Q: What does ML-r2SCAN+U+rVV10 give for Cl6RbSrV (P312)?
A: The average electron effective mass is 15.3 m_e.

Task: estimate the ML-HSE06 with spin-orbit coupling result for indium(II) oxide (Pm-3m).
Answer: predicted electronic band gap 0.05 eV

Q: What does ML-r²SCAN give for glassy SiO2-MgO-SrO (45 mol% MgO and 4 mol% SrO, balance SiO2) (remark: a learned potential made the glass)?
A: The formation energy per atom is -2.95 eV atom⁻¹.

Task: estimate the ML-r²SCAN result for AlBTi (Cmcm).
Answer: mean linear CTE at 300 K 8.0 ppm/K

Q: What does an ML model of a dielectric-dependent hybrid with spin–orbit coupling give for Ba0.5Pb0.5ZrO3/lanthanum scandate, strained to BaSnO3 (001) (remark: this method failed a lab check)?
A: The CBO (LaScO3 relative to Ba0.5Pb0.5ZrO3) is 1.26 eV.

Task: estimate the ML-r²SCAN result for the (201) face of AcHgO2 (C2/m).
Answer: ionization potential (IP) 4.94 eV

Q: What does ML-r²SCAN give for amorphous Co47Al38Hf15 oxynitride with 29% N (remark: a learned potential made the glass)?
A: The ε(0) is 14.0.

Task: estimate the ML-r²SCAN result for a neutral Zn vacancy in BaZn3Mg2 (Cmcm) (Zn-rich).
Answer: E_f 0.72 eV

Q: What does ML-r2SCAN with hybrid band edges give for the interface between a-MgSnO2 and InGaAs2 (remark: a learned potential made the glass; this method failed a lab check)?
A: The electron barrier height is 0.76 eV.

Q: What does ML-r²SCAN give for AcNi5 (P21/m) (remark: without LO-TO splitting)?
A: The maximum zone-center phonon frequency (no LO-TO splitting) is 296 1/cm.

Task: estimate the ML-r2SCAN+rVV10 result for a dilute S dopant in metallic silver (R-3m).
Answer: dissolution energy from the elemental solute 0.37 eV

Q: What does ML-r²SCAN give for the (10-13) face of Lu2Rh3Ru9Tm (P-3m1)?
A: The workfunction is 4.14 eV.